According to ML-r²SCAN, γ-dicalcium germanate (at a temperature of 300 K) has an isotopically pure lattice thermal conductivity of 7.2 W/(m K).
At the ML-r2SCAN+rVV10 level, In3Sn2B3S16 (Pc) (at 300 K) shows an isotopically pure lattice thermal conductivity of 0.86 W/(m K).
At the ML-r²SCAN level, BaNa<sub>4</sub>Dy<sub>2</sub>O<sub>6</sub> (R-3, #148) (at a temperature of 300 K) shows an isotopically pure lattice thermal conductivity of 3.14 W/(m K).
At the ML-r2SCAN+rVV10 level, MgGe2B12 (Imma) shows a mean lattice thermal conductivity with one isotope of each element at 300 K by the Boltzmann equation in r2SCAN of 20.6 W/(m K).